At the ML-HSE06 level, rhombohedral DyCu3S3 (dysprosium copper sulfide) (R-3) (remark: 4f levels left out) shows a predicted bandgap of 2.3 eV.
At the ML-r²SCAN+rVV10 level, the HoHg (110)/SrAgP (10-10) interface (remark: this method failed a lab check) shows a work of separation of 1.4 J/m^2.